Estimates for ideal, clean interfaces

## tetragonal Mo$_{5}$Si$_{3}$(100) deposited on cubic PbSe(100)
ML-predicted r2SCAN+rVV10 results
remark: this method failed a lab check: work of separation
work of separation W$_{sep}$: 1.96 J/m^2